Cu$_7$SnTeAs$_2$P [P1] by ML-r2SCAN -> predicted band gap 0.00 eV
Li$_3$AcP$_2$ [P$\bar{3}$m1], (0001) slab by an ML model of the study of adsorption in HSE06+D4 (starting from r2SCAN's structures) -> adsorption energy of N by HSE06+D4 1.03 eV
ScRh$_2$Si$_2$ [I4/mmm] by ML-r2SCAN -> resistivity at 300 K 20.4 μΩ cm
CrTeBr [P3m1] by ML-HSE06 -> electronic permittivity 7.53
Al$_4$CO$_4$(110)/MoSe$_2$(0001) heterojunction by ML-r2SCAN+rVV10 with HSE06 band edges -> valence offset (film less substrate) -1.63 eV
F-43m ZnTe(100) on Pnma TlAgTe(001), fit 2 by ML-r2SCAN+rVV10 (remark: this method failed a lab check) -> work of separation 0.58 J/m²
Rb$_2$Al$_6$Ni$_3$Te$_{13}$ [P$\bar{6}$] by ML-r2SCAN -> bulk modulus 22.9 GPa
ZnFeAs$_2$O$_7$ [P2$_1$/c] by ML-r2SCAN+U and HSE06 -> static permittivity 8.9
WS$_2$ monolayer with an amorphous ZrO$_2$ overlayer by ML-r2SCAN with hybrid band edges (remark: a learned potential made the glass; this method failed a lab check) -> electron barrier 1.41 eV
non-crystalline Si-B-O-N (cation ratio Si:B = 89:11, N/(N+O) = 0.5) by ML-r2SCAN+rVV10 (remark: a learned potential made the glass) -> Young's modulus 151 GPa
Ni$_3$CoAl$_8$O$_{16}$ [P$\bar{4}$m2] by ML-r2SCAN+U -> hole mass 8.5 m_e
ZnSb$_4$(NH$_3$)$_6$S$_7$ [P$\bar{1}$], neutral N vacancy defect, N-rich by ML-r2SCAN -> defect formation energy 1.97 eV
VPd [P4/nmm], neutral vanadium vacancy defect, V-rich by ML-r2SCAN -> defect formation energy 2.41 eV
non-crystalline Ge$_{0.73}$Ba$_{0.27}$O$_x$ by ML-r2SCAN+rVV10 (remark: a learned potential made the glass) -> Young's modulus 52.0 GPa
VRh$_3$ [Pm$\bar{3}$m], (110) slab by ML-r2SCAN -> work function 4.33 eV
Ba$_2$ZnP$_2$ [C2/m] by ML-r2SCAN+rVV10 -> predicted band gap 0.60 eV